Calculated results with some random noise added

We ran approximate DFT-HSE06 on beryllium replacing gallium neighboring beryllium replacing gallium (Be_Ga–Be_Ga) in alpha-GaN and found that its binding energy of the complex (energy released on pairing) for Be_Ga′ + Be_Ga× → (Be_Ga–Be_Ga)′ is 0.67 eV.